Estimates, from a fitted model

Columns: ML-estimated thermal conductivity [W/(m K)]; ML-estimated incompressibility [GPa]; ML-estimated Young's modulus [gigapascals]; ML-estimated enthalpy of formation [eV/atom]
TiH₅O₅Cl₃ (space group P2₁/m, no. 11): 1.71 16.1 24.3 -1.23
Cd₀.₄₇Zn₀.₅₃Te: 2.80 44.8 48.8 -0.54
Cd₂CuV₂O₈: 2.25 101 102 -1.90
Ca₃GaSb₃: 1.48 41.3 59 -0.92
HfCrSi: 11.7 153 244 -0.63
Dy4Si3O12: 3.51 143 173 -3.65
BaAl₂GeSe₆: 0.69 34.9 48.2 -1.16
Ba₀.₃₁Sr₀.₆₉F₂: 3.34 63 78 -4.21
Yb₁.₁₄Sc₀.₈₆Si₂O₇: 4.60 157 199 -3.51
Hf₆RuSb₂ (space group P6̄2m, no. 189): 10.6 133 177 -0.63
CsS₂Sc: 1.78 49.8 75 -2.01
TiGeTe: 12.8 43.5 99 -0.65
Y2HfO5: 5.3 148 191 -3.93
In₂Sn₃CdS₁₀: 1.15 43.9 54 -0.60
LiYS₂: 3.29 50.0 77 -2.12
Al2InSb3: 7.3 54 68 -0.22
CaH2S2 (space group P-3m1): 7.2 20.7 29.7 -1.10
Sr₂TbReS₆: 1.07 68 82 -1.71
In₂Se₅: 0.71 23.1 32.6 -0.43
LaSm₄AgO₈: 1.21 126 145 -3.33
NbSe₁.₇S₀.₃: 3.77 49.7 69 -1.00
WS₁.₂Se₀.₈ (space group P6₃/mmc, no. 194): 51 56 97 -0.81
BaAl₂SiSe₆: 0.73 35.8 49.0 -1.24
BaPd₂S₃: 1.69 52 43.8 -1.09